Learned estimates of DFT results for possibly hypothetical materials.

ML-r2SCAN+rVV10 gives Sr2La5In3 (Cmce) a density of states at the Fermi level of 0.8 per eV per atom. ML-r2SCAN+rVV10 predicts that As₃SbSc₄Se₆ (#129) (remark: probably metallic, and in good metals electrons carry most of the heat) has a κ_min of 0.74 W/m·K. ML-r2SCAN+rVV10 gives C₁₅Cl₁₅F₆S₃Sc (#2) a S-wave velocity VS of 1.5 km/s. ML-r2SCAN with HSE06's shift predicts that amorphous Si₂₈.₈Sn₅.₅O₅₉.₈N₅.₉ (remark: a learned potential made the glass; this method failed a lab check) has an optical constant n at 633 nm of 1.61.